Output of a DFT surrogate for possibly hypothetical materials (not calculations):

With ML-r²SCAN+rVV10 with HSE06 band edges, we obtain for hexagonal Er (10-10) on cubic MgO (100), coincidence cell 2 (remark: this method failed a lab check; 4f levels left out) an n-type barrier height of 1.89 eV. Calculations on Pnma TiSi(001) on P-1 HfZrO4(001) [baddeleyite (001)] with ML-r²SCAN+rVV10 with HSE06 band edges (remark: this method failed a lab check) yield an n-type barrier height of 1.19 eV.